Surrogate-model predictions

According to ML-r2SCAN+rVV10, tetragonal NbTe4(100)/orthorhombic NiGe(011) has an interfacial work of separation of 0.7 J/m². At the ML-r2SCAN+rVV10 level, orthorhombic PtGe2(110)/hexagonal YbSi2(11-21) shows an interfacial work of separation of 1.7 J/m². According to ML-r2SCAN+rVV10, Fddd TiGe2(001) on P63/mmc AuSn(10-10) has an interfacial work of separation of 1.4 J/m². At the ML-r2SCAN+rVV10 level, rhombohedral La2GeI2(0001)/monoclinic PbTi3O7(001) shows an interfacial work of separation of 0.3 J/m². At the ML-r2SCAN+rVV10 level, hexagonal ZnS(0001)A/trigonal Nd2O3(0001) shows an interfacial work of separation of 1 J/m². According to ML-r2SCAN+rVV10, Fm-3m Al(100) on I41/a BaWO4(101) (remark: this method failed a lab check: work of separation) has an interfacial work of separation of 0.5 J/m². According to ML-r2SCAN+rVV10, cubic NdCd(110)/cubic Si(111) (remark: this method failed a lab check: work of separation) has an interfacial work of separation of 2.5 J/m². According to ML-r2SCAN+rVV10, cubic ScAl3(100)/tetragonal BaCu2O2(001) (remark: this method failed a lab check: work of separation) has an interfacial work of separation of 2.3 J/m². According to ML-r2SCAN+rVV10, cubic SrZrO3(100)/HfO2(010) [Pbca] has an interfacial work of separation of 1.9 J/m². According to ML-r2SCAN+rVV10, orthorhombic TiSi(110)/cubic K3OI(100) (remark: this method failed a lab check: work of separation) has an interfacial work of separation of 1.7 J/m². At the ML-r2SCAN+rVV10 level, Co(0001)/Nb-terminated Nb2AlC(0001) (remark: this method has passed no lab check, and failed one on pairs that react) shows an interfacial work of separation of 5.2 J/m². According to ML-r2SCAN+rVV10, tetragonal Ta2B(001)/hexagonal MoN(10-10) has an interfacial work of separation of 5.2 J/m². At the ML-r2SCAN+rVV10 level, cubic V(110)/cubic MgIn2S4(100) (remark: this method failed a lab check: work of separation) shows an interfacial work of separation of 2.5 J/m². According to ML-r2SCAN+rVV10, orthorhombic IrSi(101)/cubic Ar(111) (remark: this method failed a lab check: work of separation) has an interfacial work of separation of 0.2 J/m². At the ML-r2SCAN+rVV10 level, Al(001) on ZrC(110) (rock salt structure) (remark: this method has passed no lab check, and failed one on pairs that react) shows an interfacial work of separation of 4.1 J/m². According to ML-r2SCAN+rVV10, cubic Lu2Ti2O7(110)/cubic Rb2PtCl6(110) has an interfacial work of separation of 0.5 J/m². At the ML-r2SCAN+rVV10 level, I41/amd Sn(100) on I4/mcm W2B(211) shows an interfacial work of separation of 2.7 J/m². According to ML-r2SCAN+rVV10, cubic Ac(111)/orthorhombic Cu3Ge(001) has an interfacial work of separation of 2.4 J/m². According to ML-r2SCAN+rVV10, tetragonal MoO2(100)/trigonal SiO2(10-10) (remark: this method failed a lab check: work of separation) has an interfacial work of separation of 3.2 J/m². At the ML-r2SCAN+rVV10 level, orthorhombic Cu3Al(100)/tetragonal MnO2(101) (remark: this method failed a lab check: work of separation) shows an interfacial work of separation of 2.5 J/m². At the ML-r2SCAN+rVV10 level, cubic YbHg(100)/tetragonal SmSF(001) (remark: this method failed a lab check: work of separation) shows an interfacial work of separation of 1.8 J/m². At the ML-r2SCAN+rVV10 level, R-3m LiPb(10-11) on Ibam V6Si5(010) shows an interfacial work of separation of 1.7 J/m². According to ML-r2SCAN+rVV10, hexagonal Hf3Al3C5(0001)/rhombohedral AgScO2(0001) (remark: this method failed a lab check: work of separation) has an interfacial work of separation of 2.5 J/m². According to ML-r2SCAN+rVV10, cubic Co(100)/trigonal Li2ZrF6(10-11) (remark: this method failed a lab check: work of separation) has an interfacial work of separation of 0.2 J/m². According to ML-r2SCAN+rVV10, hexagonal Ti(0001)/orthorhombic CoGe2(111) has an interfacial work of separation of 4 J/m². At the ML-r2SCAN+rVV10 level, cubic ZrMo2(100)/cubic CdSe(100) (remark: this method failed a lab check: work of separation) shows an interfacial work of separation of 2.5 J/m². According to ML-r2SCAN+rVV10, cubic SrTl(110)/tetragonal InBi(001) has an interfacial work of separation of 0.9 J/m². At the ML-r2SCAN+rVV10 level, orthorhombic BaAg2(112)/cubic TbZn(100) shows an interfacial work of separation of 1.9 J/m². According to ML-r2SCAN+rVV10, tetragonal LaOCl(001)/hexagonal SrIn2P2(0001) has an interfacial work of separation of 0.5 J/m². According to ML-r2SCAN+rVV10, orthorhombic SrRuO3(010)/cubic InTe(100) has an interfacial work of separation of 1.2 J/m². According to ML-r2SCAN+rVV10, monoclinic TiO(20-1)/rhombohedral PtCoO2(01-12) has an interfacial work of separation of 3.3 J/m². At the ML-r2SCAN+rVV10 level, cubic ThP(100)/orthorhombic Y3Ge5(010) shows an interfacial work of separation of 1.2 J/m².